{"formula": "cubic GeTe(111) on cubic LuS(100)", "xc": "ML-r²SCAN+rVV10", "remark": "this method failed a lab check", "work of separation [J m⁻²]": 1.19}
{"formula": "potassium yttrium ruthenium sulfide (K3Y3RuS8)", "sg": "R-3m, rhombohedral", "xc": "ML-r²SCAN+rVV10", "hole effective mass m_h* [m_0]": 1.97}
{"formula": "B2 Ge1 O6 Sr1", "sg": "P21, monoclinic", "xc": "ML-r2SCAN", "isotope-pure κ_ph at room temperature, averaged over directions (BTE, r2SCAN) [W/(m·K)]": 3.6}
{"formula": "ZnS/GaP0.75As0.25 interface on a (110) InP substrate", "xc": "ML-HSE06 + spin-orbit coupling", "remark": "this method failed a lab check", "VBO (ZnS relative to GaAs0.25P0.75) [eV]": -1.00}
{"formula": "B4RhRu3O14", "sg": "R-3m", "case": "neutral O vacancy, O-rich", "xc": "ML-r2SCAN", "E_f [eV]": 3.46}
{"formula": "TiO2(100) (P42/mnm) on top of monoclinic Zn2V2O7(110)", "xc": "ML-r²SCAN+rVV10 with HSE06 band edges", "VBO (TiO2 relative to Zn2V2O7) [eV]": 0.30}
{"formula": "MgZr3Zn2 intermetallic", "sg": "P4/mmm, tetragonal", "case": "Mg/Zn site exchange, charge: 0", "xc": "ML-r2SCAN", "formation energy of a pair of neighbouring anti-site defects [eV]": 0.34}
{"formula": "magnesium chromium sulfide (Mg5CrS6)", "sg": "C2/m, monoclinic", "case": "T = 300 K", "xc": "ML-r²SCAN+rVV10", "phonon thermal conductivity of the isotopically pure crystal [W/(m·K)]": 6.1}